Within ML-r2SCAN+rVV10, the Ti₃Ge (100)/NbIr₃ (100) interface is found to have a shortest nearest-neighbour distance across the interface of 2.43 Å.

Te on Sb's site in DyPtSb (F-43m) (in the growth that favours it most) was studied in ML-r2SCAN with HSE06 band edges (remark: further charges may be stable), where its ΔE_f(q = 0) with the Fermi energy at the VBM equals 1.11 eV.

Within ML-r²SCAN, MnGaSn (Pmmm, orthorhombic) is found to have an E_coh per atom of 3.14 eV per atom.

Within ML-r²SCAN, ScMgRh₄Ga₂ (P4/mmm, tetragonal) is found to have an energy of the lowest plasmon mode of 16.0 eV.